Machine-learning estimates, not calculations

According to ML-r2SCAN+rVV10, ZrMo₂(111) on top of NiSi₂(110) has a work of separation of 4.16 J/m².
At the ML-r2SCAN+rVV10 level, P-3m1 Ti2O(0001) on P63/mmc InGaO3(0001) (remark: this method failed a lab check: work of separation) shows a work of separation of 4.47 J/m².
According to ML-r2SCAN+rVV10, Sr(001) on an orthorhombic perovskite-structured YAlO₃(100) substrate (remark: this method failed a lab check: a work of adhesion's change between two substrates) has a work of separation of 0.89 J/m².
According to ML-r2SCAN+rVV10, R-3m MoB2(01-12) on R-3m RbLuS2(0001) (remark: this method failed a lab check: work of separation) has a work of separation of 0.64 J/m².
At the ML-r2SCAN+rVV10 level, Hf(0001) on Al-ended LiAlO2(101) (γ-LiAlO2 structure) (remark: this method failed a lab check: a work of adhesion's change between two substrates) shows a work of separation of 2.36 J/m².
At the ML-r2SCAN+rVV10 level, TbZn(110) on top of t-HfO₂(100) (remark: this method failed a lab check: work of separation) shows a work of separation of 2.19 J/m².
According to ML-r2SCAN+rVV10, Pnnm NiSb2(010) on P212121 GeF2(100) (remark: this method failed a lab check: work of separation) has a work of separation of 0.5 J/m².
At the ML-r2SCAN+rVV10 level, ZrS₃(001) on top of TaON(100) shows a work of separation of 0.31 J/m².